Calculated results with some random noise added

## Al2O3 (R-3c), Mo hopping between interstitial positions, corundum, 2+ charge state, unpaired electrons: 2
approximate r²SCAN results
remark: 1 of the search's elastic bands or relaxations gave no result, which could hide a lower path
migration barrier (along [0 0 1]): 3.15 eV

## SnO (P4/nmm), Al hopping between interstitial positions, tetragonal, 3+ charge state
approximate r²SCAN results
remark: The lowest form's or the saddle's largest moves, in the smaller cell and then in HSE06, add up to over 0.8 Å, so HSE06's value is less sure
migration barrier (within the (0 0 1) plane): 1.89 eV

## SiC (P63mc), Ag hopping between interstitial positions, 4H, 1+ charge state
approximate r²SCAN results
migration barrier (within the (0 0 1) plane): 0.44 eV